Rough figures, taken from calculations and perturbed at random

Within approximate HSE06, the F_O-Zn_Ga pair in β-Ga2O3 is found to have a binding energy (positive if they attract) (F_O(+1) + Zn_Ga(-1) → F_O–Zn_Ga(0)) of 0.71 eV.